rhombohedral molybdenum sesquioxide(0001) (#167); ML-r2SCAN+U; ionization potential: 4.62 eV
tetragonal HgAl2SiSb4(121) (#82); ML-DFT-r2SCAN; ionization potential: 4.94 eV
orthorhombic TlNbWO6(001) (#74); ML-DFT-r2SCAN; ionization potential: 6.47 eV
rhombohedral LaGe2B6(11-20) (#160); ML-DFT-r2SCAN; ionization potential: 4.52 eV
triclinic silver vanadium trioxide(001) (#2); ML-DFT-r2SCAN; ionization potential: 6.51 eV
orthorhombic ScHf2ZrN5(130) (#63); ML-DFT-r2SCAN; ionization potential: 3.82 eV
tetragonal Ca4P2Te(102) (#122); ML-DFT-r2SCAN; ionization potential: 4.06 eV
orthorhombic MgGa2GeN4(110) (#31); ML-DFT-r2SCAN; ionization potential: 5.31 eV
monoclinic MgZn3As4(10-2) (#4); ML-r2SCAN+rVV10; ionization potential: 4.67 eV
CuTa2O6 (R32), (01-15) surface; ML-DFT-r2SCAN; ionization potential: 6.77 eV
LuAlF6 (R-3), (01-12) surface; ML-DFT-r2SCAN; ionization potential: 9.64 eV
trigonal CaMg2Sb2(10-10) (#164); ML-r2SCAN+rVV10; ionization potential: 3.61 eV
BiCuRuS4 (P21), (001) surface; ML-r2SCAN+rVV10; ionization potential: 4.60 eV
tetragonal MgCdZrO4(001) (#95); ML-DFT-r2SCAN; ionization potential: 5.93 eV
Zn4Ti10O23F2 (P-1), (1-22) surface; ML-DFT-r2SCAN; ionization potential: 7.42 eV
cubic Na6Hf3Mg3WO14(100) (#227); ML-DFT-r2SCAN; ionization potential: 2.21 eV
orthorhombic SrCaCoAlO5(001) (#19); ML-r2SCAN+U+rVV10; ionization potential: 4.69 eV
LiScSiO4 (Pnma), (101) surface; ML-r2SCAN+rVV10; ionization potential: 5.70 eV
triclinic MgCa(SO4)2(1-10) (#2); ML-DFT-r2SCAN; ionization potential: 7.80 eV
orthorhombic Na4Sc3AlTe6O2(100) (#33); ML-DFT-r2SCAN; ionization potential: 4.66 eV
monoclinic AgSiAlS3(010) (#8); ML-DFT-r2SCAN; ionization potential: 5.75 eV
tetragonal BeAl2S4(100) (#82); ML-r2SCAN+rVV10; ionization potential: 6.59 eV
monoclinic Fr4La3GdF16(10-2) (#4); ML-DFT-r2SCAN; ionization potential: 6.86 eV
Tl2Co3Se4 (Fmmm), (001) surface; ML-r2SCAN+rVV10; ionization potential: 4.02 eV
orthorhombic BeGe2O3(210) (#62); ML-r2SCAN+rVV10; ionization potential: 5.23 eV
tetragonal KCaWReO8(100) (#82); ML-DFT-r2SCAN; ionization potential: 7.68 eV
monoclinic Zn3SeS2(11-1) (#9); ML-DFT-r2SCAN; ionization potential: 6.21 eV
monoclinic Ac3AgCOF12(010) (#9); ML-r2SCAN+rVV10; ionization potential: 6.56 eV
KFrS (P21/m), (10-1) surface; ML-r2SCAN+rVV10; ionization potential: 2.81 eV
Be4TeO7 (P63mc), (21-30) surface; ML-DFT-r2SCAN; ionization potential: 7.31 eV
Rb2Ge2O3 (I213), (100) surface; ML-DFT-r2SCAN; ionization potential: 2.77 eV
triclinic NiPO4·H2O(001) (#2); ML-r2SCAN+rVV10; ionization potential: 7.18 eV